Neural-network predictions for possibly hypothetical materials (not simulated directly).

ML-r2SCAN+rVV10 run on bilayer RhTeSb (remark: this method failed a lab check) finished: work of separation = 0.533 J/m²
ML-r2SCAN+rVV10 run on GeSe3 (C222_1) finished: mean electron mass = 0.66 m_e